# ML estimates (not simulated directly)

Calculations on MgPd$_{4}$Zn$_{2}$Sn (P4/mmm) with ML-r²SCAN yield an estimated band gap with SOC of 0.00 eV.

Calculations on ClZrF$_{3}$ (C2/c) with ML-r2SCAN+rVV10 yield a maximum phonon gap of 23 1/cm.

Calculations on an interstitial H atom in Sb$_{4}$(P$_{2}$Se$_{6}$)$_{3}$ (P2$_{1}$/c) (optimal growth conditions for forming the defect) with ML-r2SCAN+rVV10 with HSE06 band edges (remark: further charges may be stable) yield a ΔE$_{f}$(q = -1) with the Fermi energy at the VBM of 2.53 eV.

With ML-r²SCAN, we obtain for SrHg$_{2}$Au$_{2}$ (C2/m) an imaginary part of the interband dielectric function at 2 eV of 15.0.